ML-r2SCAN+rVV10 gives ZrN(100)/monolayer MoTe2 a unrelaxed work of separation of 1.2 J/m². ML-r2SCAN+rVV10 predicts that TiTe2/monolayer PdS2 has a unrelaxed work of separation of 0.3 J/m². ML-r2SCAN+rVV10 predicts that ZrTe2/monolayer BiOBr has a unrelaxed work of separation of 0.2 J/m². ML-r2SCAN+rVV10 gives Ru(11-20)/monolayer phosphorene a unrelaxed work of separation of 6.1 J/m².